Estimates, from a fitted model

For each compound: ML-estimated heat conductivity [W/(m K)]; ML-estimated ΔH_f [eV per atom]; ML-estimated compression modulus [GPa]; ML-estimated characteristic Debye temperature [K]
Mo0.85Ge0.15B | 27.0 -0.48 281 689
Mn2Pd6Co0.8Fe0.2 | 30.5 -0.25 157 293
CuHfP2 | 14.1 -0.80 137 370
K4CaTe3O12 | 2.05 -1.82 77 404
Al2Mg5P6 | 3.03 -0.73 65 442
PbBiCaS3F (P4/nmm, No. 129) | 0.95 -1.42 49.5 221
YSbFe | 3.92 -0.70 81 278
CaCd2N2 | 7.2 -0.33 106 377
AgSbSO | 0.60 -0.68 41.4 207
Cr4CeN12 | 9.1 -0.35 156 594
Cs3As2Cl9 | 0.477 -1.48 12.8 158
Pb0.9Ge0.1S | 0.87 -0.48 42.8 185
Cr0.33Sc0.67GeTe3 | 1.19 -0.61 33.2 187
IrZrP | 7.1 -1.28 218 377
Sm6Ti7SO26 | 1.90 -3.43 165 492
Zr0.84Ti0.16CoSb | 11.4 -0.76 133 394